A fitted model's guesses for possibly hypothetical materials (not calculations):

We ran ML-r2SCAN+rVV10 with HSE06 band edges on monolayer h-BN on VS2 (remark: this method failed a lab check) and found that its Schottky barrier height for electrons is 4.0 eV. We ran ML-r2SCAN+rVV10 with HSE06 band edges on monolayer ZrS3 on Au(110) (remark: this method failed a lab check) and found that its Schottky barrier height for electrons is 0.1 eV. When the NbC (100)/1L-α-In$_2$Se$_3$ (octahedral In down) contact is calculated with ML-r2SCAN+rVV10 with HSE06 band edges (remark: this method failed a lab check), the Schottky barrier height for electrons is -0.5 eV. We ran ML-r2SCAN+rVV10 with HSE06 band edges on monolayer MoSSe (S side down) on Ni(100) (remark: this method failed a lab check) and found that its Schottky barrier height for electrons is 0.7 eV.